Neural-network predictions for real and hypothetical materials (not first-principles results).

Calculations on non-crystalline Si-Ge-Ba-O (cation ratio Si:Ge:Ba = 53:36:11) with ML-r2SCAN+rVV10 (remark: a learned potential made the glass) yield a formation energy of -2.6 eV per atom.
Calculations on non-crystalline Si27.2Ca10.9Zr3.8O29.1N29.1 with ML-r2SCAN+rVV10 (remark: a learned potential made the glass) yield a formation energy of -2.2 eV per atom.
With ML-r2SCAN+rVV10, we obtain for non-crystalline Si-Pb-Al-Mg-O (cation ratio Si:Pb:Al:Mg = 58:17:13:12) (remark: a learned potential made the glass) a formation energy of -2.8 eV per atom.
With ML-r2SCAN+rVV10, we obtain for amorphous Hf46Al42Si12 oxide (remark: a learned potential made the glass) a formation energy of -3.4 eV per atom.